Estimates from a network trained on simulations for known or invented materials (not first-principles results)

ML-r2SCAN+rVV10 shifted to the HSE06 gap predicts that SrNa₂GeTe₃S (space group P1) has a long-wavelength refractive-index anisotropy of 0.207. ML-r2SCAN shifted to the HSE06 gap predicts that AuCrS₂ (space group R-3) has a long-wavelength refractive-index anisotropy of 0.134. ML-r2SCAN+U shifted to the HSE06 gap predicts that CeAsS₃ (space group P2₁/m) has a long-wavelength refractive-index anisotropy of 0.184. ML-r2SCAN shifted to the HSE06 gap + spin-orbit coupling gives Ca₂(CN₂)Br₂ (space group C2/m) a long-wavelength refractive-index anisotropy of 0.244. ML-r2SCAN shifted to the HSE06 gap predicts that Ca₂CuGe₂O₇ (space group P-42₁m) has a long-wavelength refractive-index anisotropy of 0.054. ML-r2SCAN shifted to the HSE06 gap gives Nb₄Pt₅Sn₅ (space group I-4) a long-wavelength refractive-index anisotropy of 0.0164. ML-r2SCAN+rVV10 shifted to the HSE06 gap predicts that CsLiY₂S₄ (space group Cmcm) has a long-wavelength refractive-index anisotropy of 0.042. ML-r2SCAN+rVV10 shifted to the HSE06 gap gives Mn10H10N2O2Se (space group Cc) a long-wavelength refractive-index anisotropy of 0.091. ML-r2SCAN shifted to the HSE06 gap predicts that RaGa(BO₃)I₂ (space group P6₃/m) has a long-wavelength refractive-index anisotropy of 0.085. ML-r2SCAN+rVV10 shifted to the HSE06 gap predicts that Fr15BeBr12Cl5 (space group C2/m) has a long-wavelength refractive-index anisotropy of 0.0034. ML-r2SCAN+rVV10 shifted to the HSE06 gap gives CaAs₂Se₄ (space group P-4m2) a long-wavelength refractive-index anisotropy of 0.47. ML-r2SCAN shifted to the HSE06 gap predicts that C7H11MnN5O7 (space group P-1) has a long-wavelength refractive-index anisotropy of 0.32. ML-r2SCAN shifted to the HSE06 gap predicts that NaRhRuO₄ (space group Pnma) has a long-wavelength refractive-index anisotropy of 0.39. ML-r2SCAN+U shifted to the HSE06 gap gives Sn₂MoO₆ (space group P-1) a long-wavelength refractive-index anisotropy of 0.263. ML-r2SCAN+U+rVV10 shifted to the HSE06 gap gives Cu₂TiO₄ (space group P2₁/m) a long-wavelength refractive-index anisotropy of 0.29. ML-r2SCAN+rVV10 shifted to the HSE06 gap predicts that PtAs2Te2Se6 (space group P-1) has a long-wavelength refractive-index anisotropy of 0.80. ML-r2SCAN shifted to the HSE06 gap predicts that HgTeO₄ (space group P2/c) has a long-wavelength refractive-index anisotropy of 0.124. ML-r2SCAN+rVV10 shifted to the HSE06 gap gives K₂SrCdBiSb (space group Pmc2₁) a long-wavelength refractive-index anisotropy of 0.259. ML-r2SCAN+U shifted to the HSE06 gap gives Sm2Mn4Cd5Se4Cl2O20 (space group P-1) a long-wavelength refractive-index anisotropy of 0.050. ML-r2SCAN+rVV10 shifted to the HSE06 gap predicts that Ni(NO₃)(OH) (space group P2₁/c) has a long-wavelength refractive-index anisotropy of 0.168. ML-r2SCAN+rVV10 shifted to the HSE06 gap gives Cs₂SnBrCl₅ (space group I4mm) a long-wavelength refractive-index anisotropy of 0.0185. ML-r2SCAN+rVV10 shifted to the HSE06 gap predicts that C₈H₂Br₃NO₄Pb (space group P3₁) has a long-wavelength refractive-index anisotropy of 0.211. ML-r2SCAN+rVV10 shifted to the HSE06 gap gives C₂₈H₁₀Cl₁₀ (space group P-1) a long-wavelength refractive-index anisotropy of 0.53. ML-r2SCAN shifted to the HSE06 gap + spin-orbit coupling predicts that NaAlBr4 (space group I-4) has a long-wavelength refractive-index anisotropy of 0.0051. ML-r2SCAN+rVV10 shifted to the HSE06 gap gives Li₃SbF₈ (space group C222) a long-wavelength refractive-index anisotropy of 0.0135. ML-r2SCAN shifted to the HSE06 gap + spin-orbit coupling gives Ba₄Bi₂O (space group P2₁/m) a long-wavelength refractive-index anisotropy of 0.259. ML-r2SCAN shifted to the HSE06 gap gives AgInS₃ (space group P2₁/c) a long-wavelength refractive-index anisotropy of 0.199. ML-r2SCAN+rVV10 shifted to the HSE06 gap predicts that Cs₇KCd₁₂Se₁₆ (space group C2/m) has a long-wavelength refractive-index anisotropy of 0.050. ML-r2SCAN+U shifted to the HSE06 gap predicts that Cr2GeO5 (space group P-1) has a long-wavelength refractive-index anisotropy of 0.047. ML-r2SCAN+rVV10 shifted to the HSE06 gap predicts that C11H15N5O2 (space group P-1) has a long-wavelength refractive-index anisotropy of 0.36. ML-r2SCAN shifted to the HSE06 gap gives Zr₂OS₃ (space group C2/m) a long-wavelength refractive-index anisotropy of 0.265. ML-r2SCAN shifted to the HSE06 gap predicts that CuTaO₃ (space group C2/m) has a long-wavelength refractive-index anisotropy of 0.143.